# Output of a DFT surrogate for real and hypothetical materials (not calculations)

NaMnSb (sodium manganese antimonide) (space group P4/nmm), substitutional W impurity at the Sb site by an ML model of the study of a defect (r2SCAN, against HSE06's band edges) (remark: further charges may be stable) -> defect formation enthalpy at mid-gap E_F under the growth conditions most favourable to the defect 3.68 eV
CdHg2In6S6Se6 (space group R3m), substitutional O impurity at the S site, optimal growth conditions for forming the defect by ML-r2SCAN with HSE06 band edges (remark: further charges may be stable) -> midgap formation energy 0.88 eV
Ag2Al2SeS3 (space group P-31m), Al on Ag's site, in the growth that favours it most by ML-r2SCAN with HSE06 band edges (remark: further charges may be stable) -> midgap formation energy 1.75 eV
La2Mo2Nb3O8 (space group Pnnm), Mo-site vacancy, optimal growth conditions for forming the defect by ML-r2SCAN with HSE06 band edges (remark: further charges may be stable) -> midgap formation energy 1.27 eV
gallium phosphide (GaP) (space group P63mc), substitutional Be impurity at the Ga site by an ML model of the study of a defect (r2SCAN, against HSE06's band edges) (remark: further charges may be stable) -> defect formation enthalpy at mid-gap E_F under the growth conditions most favourable to the defect -0.18 eV
Sr3W2O9 (strontium tungsten oxide) (space group C2/c), substitutional La impurity at the Sr site, optimal growth conditions for forming the defect by ML-r2SCAN with HSE06 band edges (remark: further charges may be stable) -> midgap formation energy -1.33 eV
BiSb3Te6 (space group Cm), Sb on the Bi site, optimal growth conditions for forming the defect by ML-r2SCAN+rVV10 with HSE06 band edges (remark: further charges may be stable) -> midgap formation energy -0.01 eV
AgCuGa2O4 (silver copper gallium oxide) (space group P-6m2), substitutional F impurity at the O site, optimal growth conditions for forming the defect by ML-r2SCAN with HSE06 band edges (remark: further charges may be stable) -> midgap formation energy 1.18 eV
zinc selenide (ZnSe) (space group P63mc), substitutional Al impurity at the Zn site, optimal growth conditions for forming the defect by ML-r2SCAN+rVV10 with HSE06 band edges (remark: further charges may be stable) -> midgap formation energy -0.25 eV
Sb16Se21S3 (space group P-1), P on Se's site by an ML model of the study of a defect (r2SCAN+rVV10, against HSE06's band edges) (remark: further charges may be stable) -> defect formation enthalpy at mid-gap E_F under the growth conditions most favourable to the defect 0.64 eV
Bi4S3Se3 (space group R3m), Se-site vacancy, optimal growth conditions for forming the defect by ML-r2SCAN+rVV10 with HSE06 band edges (remark: further charges may be stable) -> midgap formation energy 0.38 eV
lanthanum disilicate (La2Si2O7) (space group C2/m), Pd interstitial by an ML model of the study of a defect (r2SCAN, against HSE06's band edges) (remark: further charges may be stable) -> defect formation enthalpy at mid-gap E_F under the growth conditions most favourable to the defect 2.72 eV
LuTiO4 (lutetium titanium oxide) (space group I41/amd), H interstitial, optimal growth conditions for forming the defect by ML-r2SCAN with HSE06 band edges (remark: further charges may be stable) -> midgap formation energy 0.41 eV
Ba2SrAl2As4 (barium strontium aluminum arsenide) (space group C2/m), Ba-site vacancy, optimal growth conditions for forming the defect by ML-r2SCAN+rVV10 with HSE06 band edges (remark: further charges may be stable) -> midgap formation energy 1.45 eV
Ag2Al2STe3 (space group C2), substitutional Y impurity at the Ag site, optimal growth conditions for forming the defect by ML-r2SCAN+rVV10 with HSE06 band edges (remark: further charges may be stable) -> midgap formation energy 2.80 eV
BeNb2O6 (space group Pbcn), Cl on O's site, in the growth that favours it most by ML-r2SCAN with HSE06 band edges (remark: further charges may be stable) -> midgap formation energy 0.94 eV
CaCN2 (space group R-3m), interstitial Cu, in the growth that favours it most by ML-r2SCAN with HSE06 band edges (remark: further charges may be stable) -> midgap formation energy 3.05 eV
barium hexafluoroarsenate (Ba(AsF6)2) (space group P1), substitutional Se impurity at the As site, optimal growth conditions for forming the defect by ML-r2SCAN+rVV10 with HSE06 band edges (remark: further charges may be stable) -> midgap formation energy 0.75 eV
InS2Sb (space group Pnma), Sb on the S site, optimal growth conditions for forming the defect by ML-r2SCAN+rVV10 with HSE06 band edges (remark: further charges may be stable) -> midgap formation energy 0.87 eV
LaAgSn2Te4 (lanthanum silver tin telluride) (space group P2/m), Sn-site vacancy, optimal growth conditions for forming the defect by ML-r2SCAN+rVV10 with HSE06 band edges (remark: further charges may be stable) -> midgap formation energy -0.51 eV
InAlO3 (space group P63/mmc), Sn on In's site by an ML model of the study of a defect (r2SCAN, against HSE06's band edges) (remark: further charges may be stable) -> defect formation enthalpy at mid-gap E_F under the growth conditions most favourable to the defect -0.83 eV
Ga4SnO7 (gallium tin oxide) (space group Pc), Ga on the Sn site, optimal growth conditions for forming the defect by ML-r2SCAN with HSE06 band edges (remark: further charges may be stable) -> midgap formation energy 1.41 eV
GaAlP2 (gallium aluminum phosphide) (space group P-4m2), S interstitial by an ML model of the study of a defect (r2SCAN, against HSE06's band edges) (remark: further charges may be stable) -> defect formation enthalpy at mid-gap E_F under the growth conditions most favourable to the defect 3.06 eV
ScInN2 (space group P-4m2), interstitial H by an ML model of the study of a defect (r2SCAN, against HSE06's band edges) (remark: further charges may be stable) -> defect formation enthalpy at mid-gap E_F under the growth conditions most favourable to the defect 0.39 eV